formula, symmetry, system, functional, remark, result
YSc₃Sn₂O₂, P4/nmm, -, ML-DFT-HSE06, -, predicted band gap 0.0 eV
Be₃SiO, C2/c, -, ML-r²SCAN+rVV10, -, predicted band gap 0.0 eV
"junction between In₀.₁₂₅Ga₀.₈₇₅As₀.₆₈₇₅Sb₀.₃₁₂₅ and Al₀.₈₁₂₅Ga₀.₁₈₇₅As₀.₅₆₂₅P₀.₄₃₇₅, coherently strained to (001)-oriented InP", -, -, ML-HSE06 with spin–orbit coupling, this method failed a lab check, conduction band step from In₀.₁₂₅Ga₀.₈₇₅As₀.₆₈₇₅Sb₀.₃₁₂₅ to Al₀.₈₁₂₅Ga₀.₁₈₇₅As₀.₅₆₂₅P₀.₄₃₇₅ 0.2 eV
LiAlO2, P4/mbm, (100) surface, ML-r²SCAN+rVV10, -, IP 6.1 eV
ScCrB₂, P6₃/mmc, "neutral scandium vacancy defect, Sc-rich growth conditions", ML-DFT-r2SCAN, -, defect formation enthalpy ΔH_f 4.1 eV
bilayer ITe, -, -, ML-r²SCAN+rVV10, this method failed a lab check, interfacial work of separation 0.26 J m-2
amorphous Zn53In23Bi19Sn5 oxide, -, -, ML-r²SCAN+rVV10, a learned potential made the glass, modulus of elasticity 80 GPa
CsAg₂AlF₆, R3̄, -, ML-r²SCAN+rVV10, -, direction-averaged phonon thermal conductivity of the isotopically pure crystal at 300 K from the Boltzmann transport equation with r2SCAN 0.8 W m-1 K-1
Li₂WO₃, Cc, -, ML-r²SCAN+U, -, shear modulus G 72 GPa
"Ta3Au on Si(110), with segregated Ca", -, -, ML-DFT-r2SCAN, -, interface energy per unit area 0.4 J m-2
CsAgIn₄, P4/nmm, -, ML-r²SCAN+rVV10, -, predicted band gap 0.0 eV
CdTi on amorphous SiO2, -, -, ML-DFT-r2SCAN, a learned potential made the glass, rigid work of separation 0.5 J m-2
MnAl₁₀B₃, Fm3̄m, "pair of Al_Mn and Mn_Al antisite defects, charge: 0", ML-DFT-r2SCAN, -, formation energy of a pair of neighbouring anti-site defects 1.5 eV
Ca₂Mo₂C₃, C2/m, -, ML-DFT-PBEsol, -, shear modulus G 65 GPa
Zr5Si3 on H-terminated diamond(001), -, -, ML-DFT-r2SCAN, -, interface energy per unit area 2.1 J m-2
Li₂ThO₃(131) surface, C2/c, -, ML-DFT-r2SCAN, -, IP 4.9 eV
Mg₂OF₂, Ibam, -, ML-DFT-r2SCAN, -, formation energy -3.4 eV per atom
"junction between InAlAs (In fraction 0.3125) and Al₀.₆₈₇₅Ga₀.₃₁₂₅As₀.₆₈₇₅P₀.₃₁₂₅, coherently strained to (001)-oriented Ge", -, -, ML-HSE06 with spin–orbit coupling, this method failed a lab check, conduction band step from In₀.₃₁₂₅Al₀.₆₈₇₅As to Al₀.₆₈₇₅Ga₀.₃₁₂₅As₀.₆₈₇₅P₀.₃₁₂₅ -0.2 eV
MgLa/diamond(110) metal-semiconductor junction, -, -, ML-r²SCAN with HSE06 band edges, this method failed a lab check, electron Schottky barrier 4.3 eV
palladium(100)–monolayer α-In₂Se₃ (tetrahedral indium down) interface, -, -, ML-r²SCAN+rVV10 with HSE06 band edges, this method failed a lab check, electron Schottky barrier 0.4 eV
Ba₃SnB₄Se₈, P2₁/m, -, ML-DFT-r2SCAN, -, r2SCAN high-frequency relative permittivity 5.9
ErPt₃/aluminum antimonide (001) metal-semiconductor junction, -, -, ML-DFT-r2SCAN, -, interface energy per unit area -0.1 J m-2
amorphous Sb4Te32Se64, -, -, ML-r²SCAN+rVV10, a learned potential made the glass, energy of formation 0.1 eV per atom
amorphous Mg54As6Te32S8, -, -, ML-r²SCAN+rVV10, a learned potential made the glass, modulus of elasticity 43 GPa
Hf5TaC6, C2/m, "Hf and Ta on each other's sites, charge: 0", ML-DFT-r2SCAN, -, formation energy of a pair of neighbouring anti-site defects 0.1 eV
NdNiH₃(021) surface, Cmcm, -, ML-RPBE, -, RPBE-calculated hydrogen adsorption energy ΔE_H* -0.2 eV
amorphous Ti42Si24P23Ta11 oxide, -, -, ML-r²SCAN with HSE06's shift, a learned potential made the glass; this method failed a lab check, predicted Tauc band gap 4.4 eV
Mo, Im-3m, dilute Ru solute, ML-DFT-r2SCAN, -, ΔH_sol (elemental solute reference) 0.6 eV
BaLa₂MgS₅, I4/mcm, -, ML-DFT-r2SCAN, -, shear modulus G 33 GPa
amorphous SiO₂/HfO₂ interface modified by an oxide layer of 75 at.% Sc and 25 at.% Ca on a cation basis, -, -, ML-DFT-r2SCAN, a learned potential made the glass; this method failed a lab check; the HfO2 is largely crystalline, V_t shift -0.33 V
HfZnAlGe, Pmmm, -, ML-DFT-r2SCAN, -, room-temperature resistivity 12 μΩ-cm
Cs7Co4Se8, C2/c, -, ML-r²SCAN+rVV10, -, hole eff. mass 14 m₀